Neither calculated nor measured, every value below is a machine-learned model's estimate of what the named method would find. Some random noise has been added.

The interface segregation energy (referenced to the dopant inside the semiconductor, negative if the best interface site attracts it) obtained with ML-estimated r2SCAN for Ge at a site normally held by Si at an interface site in the La5Si3/Si(001) stack (remark: an idealized interface) is -0.23 eV.
The table lists the ML-estimated HSE06 binding energy for the nearest-neighbour configuration of the Ru-on-Si substitution and the Ta-on-Si substitution in 3C-SiC (remark: all defects neutral) as 2.0 eV.
Note on an extra Na atom between lattice sites immediately neighbouring an extra Pt atom between lattice sites in In2O3 (remark: all defects neutral): defect-pair binding energy with ML-estimated HSE06 is 0.9 eV.
ML-estimated r2SCAN+rVV10 relaxed work of separation (impurity left on the energetically preferred surface) for In(101) in contact with rock salt-type TaN(110) across an interface containing Si at a dose of 3.7e14 cm^-2 (remark: this method has passed no lab check, and failed one on pairs that react): about 1.88 J/m2.
With ML-estimated r2SCAN, the interfacial dopant segregation energy for substitutional Ge at the plane of contact between LaCu2 (relaxed from COD 1524225) and Si(111) (remark: an idealized interface) is 0.0 eV.
ML-estimated HSE06 | the W interstitial paired with the Nb_i defect at nearest-neighbour distance in Cu2O | binding energy (separated minus paired, all defects neutral) | 1.9 eV
According to ML-estimated r2SCAN, the segregation energy for Sc5Sn3 (relaxed from COD 8104090) on Si(001) with the P_Si substitutional defect at the interface (remark: an idealized interface) equals -1.68 eV.
The pair stabilization energy (energy saved by combining two neutral defects into a neutral complex) obtained with ML-estimated HSE06 for a defect pair in AlN with interstitial Zn next to Mn substituting for Al is 2.2 eV.
Our ML-estimated r2SCAN estimate of the interface segregation energy (lowest-energy interface site minus semiconductor bulk site) for substitutional As on the Si site at the TaNi2 (relaxed from COD 1522278)/Si(111) interface (remark: an idealized interface) is about -0.73 eV.
Entry for La(111) on Hf-ended orthorhombic perovskite-type SrHfO3(010) with 2/3 ML of F where the two meet (remark: this method failed a lab check: a work of adhesion's change between two substrates): ML-estimated r2SCAN+rVV10 impurity-modified work of separation = about 1.7 J/m².
When a complex of the C-on-Se substitution and Mn on the W sublattice at nearest-neighbour separation in monolayer WSe2 is treated with ML-estimated HSE06, the binding energy (separated minus paired, all defects neutral) is about 1.7 eV.
We report the ML-estimated r2SCAN relaxed work of separation for an interface holding Zr at 12.9 atoms per nm² between Na(110) and polar orthorhombic hafnia-type ZrO2(210) (remark: not checked against measurements) as 1.0 J/m2.
If ML-estimated HSE06 is used for a single MgSbV defect in germanium, the resulting total binding energy (fully separated minus clustered, neutral charge states throughout) is 3.5 eV.
If you need the pair binding energy for SiGe, ordered as zinc blende (the real alloy is random) with the Re_Ge substitutional defect sitting right next to C occupying one Si site (remark: all defects neutral), ML-estimated HSE06 gives 0.9 eV.
The table lists the ML-estimated r2SCAN+rVV10 relaxed separation work (lower of the values for leaving the impurity on the film or on the substrate) for the In(101)/corundum-type Al2O3(0001) interface with 5.1 F atoms per square nanometre (remark: this method failed a lab check: a work of adhesion's change between two substrates) as about 1.3 J/m2.
For CuAu(101) on WO2(100) (tugarinovite structure) with 4.3 H atoms per square nanometre where the two meet (remark: this method has passed no lab check, and failed one on pairs that react), the ML-estimated r2SCAN+rVV10 relaxed film-substrate work of separation is 1.2 J/m².
Here the energy of segregation (dopant at the optimal interface site minus dopant in the semiconductor) for Ti2Pd (relaxed from COD 1522585) on Si(110) with the Mo_i defect at the interface (remark: an idealized interface) is given by ML-estimated r2SCAN as -1.8 eV.
